Estimated by a model fitted to DFT

Crystal & Method & Remark & Work of separation [J/m2] \\
\hline
LaPO₄ (001) covered by Ag (001) & surrogate r2SCAN+rVV10 & this method failed a lab check: a work of adhesion's change between two substrates & 0.64 \\
SrTl (100)/Cr (110) & surrogate r2SCAN+rVV10 & - & 2.32 \\
P63/mmc Na3Sb(0001) on P63/mmc BN(0001) & surrogate r2SCAN+rVV10 & - & 0.28 \\
Ru₅Si₃ (010)/ScPt₃ (100) & surrogate r2SCAN+rVV10 & - & 4.05 \\
P63/mmc NiSb(10-11) on R3c BaB2O4(11-20) & surrogate r2SCAN+rVV10 & this method failed a lab check: work of separation & 0.9 \\
I4/mmm Pt2Si(101) on P42/mnm IrO2(100) & surrogate r2SCAN+rVV10 & - & 2.03 \\
NiSi₂ (111)/PdHg (111) & surrogate r2SCAN+rVV10 & - & 2.58 \\
CoAl (110)/LaH₂ (111) & surrogate r2SCAN+rVV10 & - & 2.11 \\